According to ML-r2SCAN+rVV10, a triclinic HfZrO4(001) [baddeleyite (001)]/cubic GaP(100) junction, coincidence cell 2 (remark: this method failed a lab check) has a work of separation per unit area of 1.31 J/m^2.